{"compound": "amorphous S0.59Sb0.28Ge0.09Si0.04", "method": "an ML model of a learned potential", "density [g/cc]": 3.50}
{"compound": "amorphous Si81Al19 oxide", "method": "an ML model of a learned potential", "density [g/cc]": 2.25}
{"compound": "amorphous Ge13Al14S73", "method": "an ML model of a learned potential", "density [g/cc]": 2.25}
{"compound": "amorphous Ge30As7Se63", "method": "an ML model of a learned potential", "density [g/cc]": 4.08}
{"compound": "amorphous Te0.71Ge0.22Sb0.07", "method": "an ML model of a learned potential", "density [g/cc]": 5.50}
{"compound": "amorphous Y0.31Si0.3Al0.23Ta0.16O1.81", "method": "an ML model of a learned potential", "density [g/cc]": 4.40}
{"compound": "amorphous S0.44As0.27Ge0.24Te0.05", "method": "an ML model of a learned potential", "density [g/cc]": 3.48}
{"compound": "amorphous Sb82Ti18 oxide", "method": "an ML model of a learned potential", "density [g/cc]": 4.38}
{"compound": "amorphous Mg83As17 oxynitride with 20% N", "method": "an ML model of a learned potential", "density [g/cc]": 3.19}
{"compound": "glassy (SiO₂)₀.₆₅₈(Ta₂O₅)₀.₂₉₅(Al₂O₃)₀.₀₄₇", "method": "an ML model of a learned potential", "density [g/cc]": 4.28}
{"compound": "amorphous silicon tantalum yttrium oxynitride (Ta/(Si+Ta+Y) = 0.29, Y/(Si+Ta+Y) = 0.09, N/(N+O) = 0.06)", "method": "an ML model of a learned potential", "density [g/cc]": 4.00}
{"compound": "amorphous Sb89Sr11 oxide", "method": "an ML model of a learned potential", "density [g/cc]": 4.43}
{"compound": "amorphous Se0.82Sb0.1Ge0.05Ga0.03", "method": "an ML model of a learned potential", "density [g/cc]": 4.44}
{"compound": "amorphous Ga0.34Sb0.25Se0.22Te0.19", "method": "an ML model of a learned potential", "density [g/cc]": 5.24}
{"compound": "amorphous Te0.53Ge0.4Se0.07", "method": "an ML model of a learned potential", "density [g/cc]": 5.27}
{"compound": "amorphous Si23As28S49", "method": "an ML model of a learned potential", "density [g/cc]": 2.35}
{"compound": "amorphous Si0.46Al0.43Sr0.06Ta0.05O1.75", "method": "an ML model of a learned potential", "density [g/cc]": 2.87}
{"compound": "amorphous Si0.91Al0.06Ti0.03O1.97", "method": "an ML model of a learned potential", "density [g/cc]": 2.17}
{"compound": "amorphous Te0.44S0.23As0.19Ge0.14", "method": "an ML model of a learned potential", "density [g/cc]": 4.56}
{"compound": "amorphous Se56Sr26Sc18 oxynitride with 22% N", "method": "an ML model of a learned potential", "density [g/cc]": 4.10}
{"compound": "amorphous As62Al38 oxynitride with 5% N", "method": "an ML model of a learned potential", "density [g/cc]": 3.38}
{"compound": "amorphous As43Sb22S35", "method": "an ML model of a learned potential", "density [g/cc]": 4.18}
{"compound": "amorphous Sr0.65Si0.35O1.35", "method": "an ML model of a learned potential", "density [g/cc]": 3.92}
{"compound": "amorphous Y0.44Si0.38La0.18O1.69", "method": "an ML model of a learned potential", "density [g/cc]": 4.51}
{"compound": "amorphous As0.5Ga0.46Ge0.04", "method": "an ML model of a learned potential", "density [g/cc]": 4.80}
{"compound": "amorphous Si0.78Mg0.15La0.07O1.81", "method": "an ML model of a learned potential", "density [g/cc]": 2.59}
{"compound": "amorphous Si0.96Mg0.04O1.96", "method": "an ML model of a learned potential", "density [g/cc]": 2.19}
{"compound": "amorphous Ti51As49 oxynitride with 40% N", "method": "an ML model of a learned potential", "density [g/cc]": 4.39}
{"compound": "amorphous As55Si4Se16S25", "method": "an ML model of a learned potential", "density [g/cc]": 3.67}
{"compound": "amorphous Se0.67Sb0.2Ge0.13", "method": "an ML model of a learned potential", "density [g/cc]": 4.64}
{"compound": "amorphous tantalum silicon yttrium oxynitride (Si/(Ta+Si+Y) = 0.35, Y/(Ta+Si+Y) = 0.25, N/(N+O) = 0.26)", "method": "an ML model of a learned potential", "density [g/cc]": 5.67}
{"compound": "amorphous Si0.56Mg0.44O1.56", "method": "an ML model of a learned potential", "density [g/cc]": 2.54}